Approximate values from a learned model for possibly hypothetical materials:

ML-r²SCAN gives Fe4LaGe in Cmmm, No. 65 a plasma frequency of 3.2 eV. ML-r2SCAN+rVV10, from the Fermi surface predicts that PbPtCu3S5 in Pmc21, No. 26 has a mean plasma frequency of 2.0 eV. ML-r²SCAN predicts that Hf6MoGa5 in Cmmm has a plasma frequency of 2.7 eV. ML-r²SCAN gives Cr2V3Mn3Zr4 in Cm, No. 8 a plasma energy in r2SCAN of 1.9 eV. ML-r²SCAN predicts that ZrScCuS4 in Imma, No. 74 has a plasma frequency of 0.5 eV. ML-r²SCAN predicts that PdGaNb3 in P-6m2, No. 187 has a plasma frequency of 3.9 eV. ML-r²SCAN gives Sc6Ni4Ge10Ru5 in P4/mbm, No. 127 a plasma frequency of 2.3 eV. ML-r²SCAN predicts that Ni5Tb2C3 in P42/n, No. 86 has a plasma frequency of 1.8 eV. ML-r²SCAN gives FeZn4TaLa10 in Pnn2, No. 34 a plasma frequency of 1.7 eV. ML-r2SCAN, from the Fermi surface gives Sc7Hf7Te12S12 in P3, No. 143 a mean plasma frequency of 1.4 eV. ML-r²SCAN predicts that Ir3WTi4 in Im-3m, No. 229 has a plasma frequency of 4.3 eV. ML-r²SCAN predicts that Sr3Y9Mg9Si8Ag3Pt4 in I4/mmm, No. 139 has a plasma frequency of 2.2 eV. ML-r²SCAN predicts that MgAu2O in P4/mmm, No. 123 has a plasma frequency of 4.9 eV. ML-r2SCAN+rVV10 gives AuAg2SiSe4 in I-4, No. 82 a plasma frequency of 2.0 eV. ML-r²SCAN gives AlY4S3 in Cmmm, No. 65 a plasma frequency of 3.5 eV. ML-r²SCAN gives Pd4PtCu3 in Pmma a plasma frequency of 4.3 eV. ML-r²SCAN predicts that Nb3Cr2P2 in C2/m, No. 12 has a plasma frequency of 2.5 eV. ML-r2SCAN+rVV10 gives CuAuAs in Pna21, No. 33 a plasma frequency of 3.6 eV. ML-r²SCAN predicts that Tc3MoSc2 in P-43m, No. 215 has a plasma frequency of 4.6 eV. ML-r²SCAN gives MoNb6Ta in P6/mmm, No. 191 a plasma frequency of 6.6 eV. ML-r²SCAN gives In3I2O10 in I4/mmm, No. 139 a plasma frequency of 1.8 eV. ML-r²SCAN gives Y2Fe5C4 in Fmmm a plasma frequency of 2.6 eV. ML-r²SCAN predicts that HoMn6Ge6 in P6/mmm has a plasma frequency of 2.0 eV. ML-r²SCAN predicts that Sr6Pu5In16Ge9 in P1 has a plasma frequency of 1.4 eV. ML-r²SCAN gives Ga2Pd3Mn in Cm, No. 8 a plasma frequency of 4.2 eV. ML-r²SCAN gives Hf3In2N2 in R-3m a plasma frequency of 4.3 eV. ML-r²SCAN predicts that TaY2N2 in C2/c, No. 15 has a plasma frequency of 2.8 eV. ML-r²SCAN predicts that Rh4PtCu4Ga3La8 in P-6m2, No. 187 has a plasma frequency of 2.6 eV. ML-r²SCAN gives InAg5La in I-4m2, No. 119 a plasma frequency of 3.9 eV. ML-r²SCAN gives InPd7Ge2 in I4/mmm, No. 139 a plasma frequency of 4.8 eV. ML-r²SCAN gives Y4InN3 in P63/mmc, No. 194 a plasma frequency of 3.4 eV. ML-r²SCAN gives Sr4Al2Fe5Os2 in Pmm2 a plasma frequency of 1.8 eV.